These calculated values have been blurred a little, so none is exact.

What does approximate HSE give for the impurity segregation energy (interface minus bulk Al0.5Ga0.5As) of Zn in place of Al or Ga at the interface of Al0.5Ga0.5As on GaAs(001) (1.56×10¹⁴ per cm²)? about -0.11 eV.
As for Se substituting for As at the AlAs/GaAs(001) heterointerface (0.78×10¹⁴ per cm²), the impurity segregation energy (interface minus bulk GaAs) with approximate r²SCAN comes out at about -0.1 eV.
The predicted interfacial segregation energy (Ge bulk reference) for Li (interstitial) at the boundary between the GaAs layer and the underlying Ge(110) (1.46×10¹⁴ per cm²), using approximate HSE, is about 0.0 eV.
Here the interfacial segregation energy (Ge bulk reference) for substitutional Bi on the Ge site at the GaAs/Ge(110) interface (1.46×10¹⁴ per cm²) is given by approximate HSE as about 0.04 eV.
Result for F as an interstitial at the interface of In0.5Ga0.5P on GaAs(001) (1.56×10¹⁴ per cm²), approximate HSE level, impurity segregation energy (interface minus bulk In0.5Ga0.5P): about -0.29 eV.
The approximate r²SCAN prediction for the impurity segregation energy (interface minus bulk In0.5Al0.5As) of F as an interstitial at the interface of In0.5Al0.5As on In0.5Ga0.5As(001) (1.44×10¹⁴ per cm²) is -0.07 eV.
Note on a substitutional Te impurity (Ge or Si site) at the Si0.5Ge0.5-on-Si(001) interface (1.69×10¹⁴ per cm²) (remark: the alloy is an ordered stand-in): impurity segregation energy (interface minus bulk Si0.5Ge0.5) with approximate r²SCAN is -0.1 eV.
Within approximate r²SCAN, the impurity segregation energy (interface minus bulk GaAs) for interstitial Cu at the AlAs/GaAs(001) interface (0.78×10¹⁴ per cm²) comes to about 0.0 eV.
[approximate r²SCAN] The impurity segregation energy (interface minus bulk Si0.75Ge0.25) for interstitial Na at the Si/Si0.75Ge0.25(001) interface (0.83×10¹⁴ per cm²) (remark: the alloy is an ordered stand-in) is 0.07 eV.
For reference, the approximate HSE interfacial segregation energy (Ge bulk reference) for substitutional In on the Ge site at the GaAs/Ge(001) interface (1.55×10¹⁴ per cm²) is -0.7 eV.
Approximate r²SCAN puts the impurity segregation energy (interface minus bulk InP) for O in place of As or P at the interface of In0.5Al0.5As on InP(001) (1.43×10¹⁴ per cm²) at about -0.26 eV.
We consider boron substituted for aluminum or indium at the interface between In0.5Al0.5As and the InP(001) substrate (1.43×10¹⁴ per cm²), for which the approximate HSE impurity segregation energy (interface minus bulk InP) is about 0.02 eV.
The predicted impurity segregation energy (interface minus bulk In0.5Ga0.5As) for germanium substituted for gallium or indium at the interface between In0.5Ga0.5As and the InP(001) substrate (1.43×10¹⁴ per cm²), using approximate r²SCAN, is 0.13 eV.
Turning to a substitutional Bi impurity (Ge or Si site) at the Si0.75Ge0.25-on-Si(001) interface (0.84×10¹⁴ per cm²) (remark: the alloy is an ordered stand-in), the approximate r²SCAN impurity segregation energy (interface minus bulk Si0.75Ge0.25) amounts to 0.01 eV.
Result for Be in place of Ge or Si at the interface of Si0.5Ge0.5 on Si(001) (1.69×10¹⁴ per cm²) (remark: the alloy is an ordered stand-in), approximate HSE level, impurity segregation energy (interface minus bulk Si0.5Ge0.5): about 0.08 eV.
For the interfacial segregation energy (Si bulk reference) of substitutional C on the Si site at the GaP/Si(001) interface (1.69×10¹⁴ per cm²), approximate r²SCAN yields about -0.31 eV.
Method: approximate HSE; property: impurity segregation energy (interface minus bulk In0.5Al0.5As); structure: P in place of As at the interface of In0.5Al0.5As on In0.5Ga0.5As(001) (1.44×10¹⁴ per cm²); value: about -0.03 eV.
